Machine-learning estimates, not calculations

According to surrogate r²SCAN+rVV10, Be(0001)/SmRh(110) has a work of separation of 2.85 J m⁻².
At the surrogate r²SCAN+rVV10 level, Sc(0001)/Ti-ended Ti$_{2}$SnC(0001) (remark: this method has passed no lab check, and failed one on pairs that react) shows a work of separation of 3.38 J m⁻².
According to surrogate r²SCAN+rVV10, C2/m Ca3V2O8(201) on I-42m Cu2HgGeS4(103) has a work of separation of 0.77 J m⁻².
According to surrogate r²SCAN+rVV10, CuSe$_{2}$(010)/BaZrO$_{3}$(110) (remark: this method failed a lab check: work of separation) has a work of separation of 0.48 J m⁻².
According to surrogate r²SCAN+rVV10, Fm-3m TiC(100) on I4/mmm Ba2ZrO4(001) (remark: this method failed a lab check: work of separation) has a work of separation of 0.98 J m⁻².
At the surrogate r²SCAN+rVV10 level, Fd-3m ZrMo2(100) on Pm-3m ScRh3(110) shows a work of separation of 5.24 J m⁻².
At the surrogate r²SCAN+rVV10 level, ZnO$_{2}$H$_{2}$(001)/ScTaO$_{4}$(010) shows a work of separation of 1.65 J m⁻².
According to surrogate r²SCAN+rVV10, ScPt$_{3}$(100)/CaI$_{2}$(0001) (remark: this method failed a lab check: work of separation) has a work of separation of 0.55 J m⁻².
At the surrogate r²SCAN+rVV10 level, TaSi$_{2}$(10$\bar{1}$0)/Pd$_{3}$S(110) shows a work of separation of 4.22 J m⁻².
According to surrogate r²SCAN+rVV10, Bi$_{4}$Se$_{3}$(0001)/GaSb(111)A (remark: this method failed a lab check: work of separation) has a work of separation of 0.58 J m⁻².
At the surrogate r²SCAN+rVV10 level, Cu(111)/Si-ended Ti$_{3}$SiC$_{2}$(0001) (remark: this method has passed no lab check, and failed one on pairs that react) shows a work of separation of 3.37 J m⁻².
At the surrogate r²SCAN+rVV10 level, Mg(0001)/TiN(110) (remark: this method has passed no lab check, and failed one on pairs that react) shows a work of separation of 2.15 J m⁻².